ML-r²SCAN with HSE06 band edges predicts that PtBi deposited on AlN (0001) (remark: this method failed a lab check) has a ΦBp of 3.09 eV. ML-r2SCAN gives triclinic AuPdMn (P1, No. 1) an imaginary dielectric function ε2 (interband only) at 5 eV of 5.92. ML-r2SCAN predicts that SnTeF6 (Fdd2) has a largest energy harvesting figure of merit e31,f²/ε of 3.62 GPa. ML-r²SCAN+rVV10 gives Pd4Rh (Cmce) a real part ε1 of the complex permittivity for 633 nm light of -19.3.